These calculated values have been blurred a little, so none is exact.

The approximate r2SCAN meta-GGA prediction for the three-dimensional migration energy of tin interstitial migration in cubic ZnTe (zinc telluride) (#216, zinc-blende, q=+2) is 0.9 eV.
Here the ΔE_c (In₀.₂₅Ga₀.₇₅N relative to GaN) for the In₀.₂₅Ga₀.₇₅N/GaN(0001) interface is given by approximate HSE06 hybrid DFT as about -0.57 eV.
When the aluminum dopant replacing silicon at site 1 of atomic plane 2 (coordinated by 4 Si) at the interface between silicon and amorphous Ti₀.₃₃Si₀.₆₇, sample 2 is treated with approximate r²SCAN (VASP, relaxed), the E_seg relative to the bulk is about -0.35 eV.
If you need the W_sep for RuO₂(100) (P4₂/mnm) deposited on Co₂FeAl(110) (Fm3̄m), approximate r²SCAN+rVV10 gives 3.4 J m⁻².
Q: What is the approximate r2SCAN meta-GGA three-dimensional migration energy for magnesium interstitial migration in cubic InP (indium phosphide) (#216, zinc-blende, q=+2)? A: 0.62 eV.
At the approximate r2SCAN meta-GGA level, the energy of segregation per defect for a Σ13(134) GB in Ir with C_i (site 3) + F_Ir (roomy site) + N_Ir (tight site) is about -0.97 eV.
Going by approximate HSE06 hybrid DFT, the pairing energy ((Hᵢ-Hᵢ) (q = 0) from Hᵢ (q = 0) + Hᵢ (q = 0), positive if bound) for interstitial H next to interstitial H in cubic BAs (F-43m) should be about 2.2 eV.
For a pair made of an oxygen vacancy and a fluorine substitutional on oxygen in quartz-type germania, the approximate PBE0 (+1/-1) charge transition level above the VBM is 4.6 eV.
The ΔE_v (first layer relative to the second layer) for Si/Si0.75Ge0.25 on Si(110), according to approximate HSE06 with spin–orbit coupling, is -0.3 eV.
Result for Tl in place of Ge or Si at the interface of Ge on Si(001) (1.69×10¹⁴ per cm²), approximate r2SCAN meta-GGA level, E_seg (from bulk Ge): 0.1 eV.
[approximate r2SCAN meta-GGA] The (+1/0) charge transition level above the VBM for a pair made of a scandium substitutional on hafnium and a fluorine substitutional on oxygen in monoclinic HfZrO₄ (HZO) (#7, chemically ordered alloy) is 0.28 eV.
Method: approximate HSE06 hybrid DFT; property: metastable (+3/+2) charge transition level below the CBM; structure: a pair made of an aluminum vacancy and a boron substitutional on aluminum in wurtzite aluminum nitride (#186) (remark: B_Al–v_Al(+3) can rearrange into a lower defect; the host may rearrange around B_Al–v_Al(+3); B_Al–v_Al can rearrange into a lower defect); value: about 5.73 eV.
Estimated ΔE_v (film relative to the substrate) for the TeO₃(0001) (R3̄c)/MoTe₂(0001) (P6₃/mmc) heterointerface (approximate r²SCAN+rVV10 with HSE06 band edges): -2.14 eV.
